Estimates for ideal, clean interfaces

Fd-3m ZrW2(111) on Fm-3m PtIn2(111) by ML-predicted r²SCAN+rVV10 => ideal work of separation 3.32 J/m^2